# Estimates from a network trained on simulations for materials that may not exist (not simulated directly)

Q: What does ML-r2SCAN+rVV10 give for glassy In₀.₇Mg₀.₁₃Ga₀.₁₁Si₀.₀₆O₁.₄₇ (remark: a learned potential made the glass)?
A: The modulus of elasticity is 109 GPa.

Task: estimate the ML-r2SCAN+rVV10 result for PbInSe₂F (P4/nmm).
Answer: average electron effective mass 0.264 m_e

Q: What does ML-r2SCAN+rVV10 give for the (010) surface of Cs2BeS2 (Ibam)?
A: The IP is 2.83 eV.

Q: What does ML-DFT-HSE06 give for CuScGaO₄ (P2/m)?
A: The electronic dielectric constant is 4.10.

Task: estimate the ML-DFT-r2SCAN result for MnSbGe (F4̄3m).
Answer: free-carrier plasma frequency 4.62 eV

Q: What does ML-RPBE give for the (100) surface of Ti6InSb (Pm-3)?
A: The ΔE_ads(OH) at the RPBE level is -2.16 eV.

Task: estimate the ML-r2SCAN+rVV10 result for Fm-3m Co2FeAl(111) on Pnma YF3(101) (remark: this method failed a lab check).
Answer: interfacial work of separation 0.88 J/m2

Q: What does ML-r2SCAN+rVV10 with HSE06 band edges give for I-4 Ni3P(110) on P21/m V2O5(001) (remark: this method failed a lab check)?
A: The n-type Schottky barrier height is 0.34 eV.

Task: estimate the ML-DFT-r2SCAN result for RhIn on Ge(111).
Answer: interfacial energy 0.48 J/m2

Q: What does ML-r2SCAN with HSE06 band edges give for Mg on La's site in Ba2LaTaO6 (P21/c) (in the growth that favours it most) (remark: further charges may be stable)?
A: The formation energy for EF in the middle of the band gap is 0.14 eV.

Task: estimate the ML-r2SCAN+rVV10 result for NbSe₃(101̄) [P2₁/m] grown on BaTiO₃(100) [P4mm] (remark: this method failed a lab check).
Answer: interfacial work of separation 0.42 J/m2

Q: What does ML-r2SCAN+rVV10 give for Y₄In₄SnTe₁₀ (C2/m)?
A: The formation energy is -1.01 eV atom⁻¹.